A fitted model's guesses (not calculations)

ML-DFT (r2SCAN) gives the YFeRu(001) surface [Imma] a work function φ of 3.3 eV.